Machine-learning estimates, not calculations

crystal  symmetry  case  method  remark  result
θ-Al$_{2}$O$_{3}$  -  Bi interstitial migration, q=-1  estimated HSE06  -  migration barrier 0.69 eV
h-BN  No. 194  Si replacing B next to C replacing N  ML-predicted HSE06  -  binding energy E$_{b}$ (energy released on pairing) for C$_\text{N}$′ + Si$_\text{B}^{•}$ -> (C$_\text{N}$–Si$_\text{B}$)$^{×}$ 1.89 eV
InGaZnO$_{4}$  No. 10  Mg replacing In next to Li replacing Zn, chemically ordered alloy  ML-HSE06  -  binding energy E$_{b}$ (energy released on pairing) for Li$_\text{Zn}$′ + Mg$_\text{In}$′ -> (Li$_\text{Zn}$–Mg$_\text{In}$)′′ -0.37 eV
bixbyite In$_{2}$O$_{3}$  -  In vacancy next to Ni replacing In  ML-HSE06  shallow levels aren't counted  (2+/+) charge transition level above the VBM 0.51 eV
zinc-blende InP  F-43m  As on In's site next to W on In's site  ML-predicted HSE06  -  binding energy E$_{b}$ (energy released on pairing) for As$_\text{In}^{•}$ + W$_\text{In}^{•}$ -> (As$_\text{In}$–W$_\text{In}$)$^{••}$ 0.23 eV
HfZrO4  Pc  C on O's site next to P on Hf's site, an ordered alloy  ML-estimated HSE06  shallow levels aren't counted  (3+/-) charge transition level above the VBM 3.14 eV
m-ZrO$_{2}$  -  interstitial H next to Na replacing Zr  surrogate HSE06  shallow levels aren't counted  (0/2-) charge transition level above the VBM 1.44 eV
bixbyite Y$_{2}$O$_{3}$  -  interstitial Ni next to interstitial H  ML-HSE06  shallow levels aren't counted  (+/0) charge transition level above the VBM 3.41 eV
ZrSiO4  I41/amd  Cl on O's site next to Li on Si's site  estimated HSE06  -  binding energy E$_{b}$ (energy released on pairing) for Cl$_\text{O}^{•}$ + Li$_\text{Si}$′′′ -> (Cl$_\text{O}$–Li$_\text{Si}$)′′ 2.41 eV
diamond cubic Si  Fd-3m  Ag on Si's site next to interstitial vanadium (V, which isn't a vacancy)  ML-HSE06  shallow levels aren't counted  (2+/+) charge transition level above the VBM 0.13 eV
monoclinic HfO$_{2}$  No. 14  Nb replacing Hf next to As replacing Hf  estimated HSE06  shallow levels aren't counted  (0/-) charge transition level above the VBM 4.03 eV
ZnSe  -  interstitial Na next to As replacing Se  surrogate HSE06  -  binding energy E$_{b}$ (energy released on pairing) for As$_\text{Se}$′ + Na$_\text{i}^{•}$ -> (As$_\text{Se}$–Na$_\text{i}$)$^{×}$ 0.61 eV
Ge  -  migration of the Ca$_\text{Ge}$–V$_\text{Ge}$ pair, q=+2  ML-r2SCAN  -  migration barrier 1.7 eV
beta-Ga2O3  C2/m  Ag on Ga's site next to N on O's site  surrogate HSE06  shallow levels aren't counted  (0/-) charge transition level below the CBM 1.89 eV
rhombohedral LaAlO3  R-3c  Ta on La's site next to Zn on La's site  surrogate HSE06  shallow levels aren't counted  (-/3-) charge transition level above the VBM 5 eV
SiC  P63mc  Cu migration by the vacancy mechanism, 4H, on Si's site, paired with a vacancy of Si, charge -2  ML-predicted r2SCAN  -  migration barrier 3.21 eV